Ba2Cl18KPaTh2 (space group C2/m), T = 300 K by ML-r2SCAN+rVV10 → isotopically pure κph 0.51 W/(m K)
La3MoO12Y3 (space group P2/c), T = 300 K by ML-DFT-r2SCAN → isotopically pure κph 2.43 W/(m K)
GdO12W3Y (space group Pbcn) by ML-DFT-r2SCAN → direction-averaged phonon thermal conductivity of the isotopically pure crystal at 300 K from the Boltzmann transport equation with r2SCAN 1.10 W/(m K)
Br14Cd6Cl7Rb9 (space group I4/mmm), T = 300 K by ML-r2SCAN+rVV10 → isotopically pure κph 0.46 W/(m K)
Fr2O6SiSn3 (space group Pmc21), T = 300 K by ML-r2SCAN+rVV10 → isotopically pure κph 1.14 W/(m K)
Cd2SnGeAs4 (space group I-4) by ML-DFT-r2SCAN → direction-averaged phonon thermal conductivity of the isotopically pure crystal at 300 K from the Boltzmann transport equation with r2SCAN 7.0 W/(m K)
Ag9H14Nb4O32P7 (space group P-1), T = 300 K by ML-DFT-r2SCAN → isotopically pure κph 0.76 W/(m K)
Ba4CaO15Zr5 (space group I-42m), T = 300 K by ML-DFT-r2SCAN → isotopically pure κph 2.47 W/(m K)
RbMgH3 (rubidium magnesium hydride) (space group Pmmn), temperature: 300 by ML-DFT-r2SCAN → direction-averaged phonon thermal conductivity of the isotopically pure crystal at 300 K from the Boltzmann transport equation with r2SCAN 4.2 W/(m K)
Na9InGa4S3N6 (space group Pm-3m), at 300 K by ML-DFT-r2SCAN → isotopically pure κph 2.83 W/(m K)
AlInNaRbSn4 (space group P212121), T = 300 K by ML-DFT-r2SCAN → isotopically pure κph 0.85 W/(m K)
Al8O14Si (space group Pmc21), T = 300 K by ML-DFT-r2SCAN → isotopically pure κph 15.8 W/(m K)
NaSe2Ta (space group P63/mmc), temperature: 300 by ML-DFT-r2SCAN → direction-averaged phonon thermal conductivity of the isotopically pure crystal at 300 K from the Boltzmann transport equation with r2SCAN 8.7 W/(m K)
Sr2NiSbO6 (space group C2/c), at 300 K by ML-r2SCAN+U → isotopically pure κph 3.11 W/(m K)
Hf3Ir4O24Sb4Ti (space group I-4), T = 300 K by ML-DFT-r2SCAN → isotopically pure κph 6.5 W/(m K)
FeLa2MnO6 (space group R-3), T = 300 K by ML-r2SCAN+U → isotopically pure κph 2.36 W/(m K)
Hf7W4O26 (space group P21/c) by ML-r2SCAN+rVV10 → direction-averaged phonon thermal conductivity of the isotopically pure crystal at 300 K from the Boltzmann transport equation with r2SCAN 4.5 W/(m K)
ClP5Sr8 (space group I-4) by ML-r2SCAN+rVV10 → direction-averaged phonon thermal conductivity of the isotopically pure crystal at 300 K from the Boltzmann transport equation with r2SCAN 1.43 W/(m K)
AsBa2HoO6 (space group Fm-3m), T = 300 K by ML-DFT-r2SCAN → isotopically pure κph 8.0 W/(m K)
F6KNiRb2 (space group I4/mmm), T = 300 K by ML-r2SCAN+U → isotopically pure κph 1.12 W/(m K)
AgCr2KO7 (space group Pnma), T = 300 K by ML-r2SCAN+U → isotopically pure κph 0.75 W/(m K)
F8In2KW (space group C2/m), T = 300 K by ML-r2SCAN+U → isotopically pure κph 0.78 W/(m K)
Br6Ge2Ra (space group Immm), T = 300 K by ML-DFT-r2SCAN → isotopically pure κph 0.45 W/(m K)
InO6ScTe (space group P-31c) by ML-DFT-r2SCAN → direction-averaged phonon thermal conductivity of the isotopically pure crystal at 300 K from the Boltzmann transport equation with r2SCAN 10.8 W/(m K)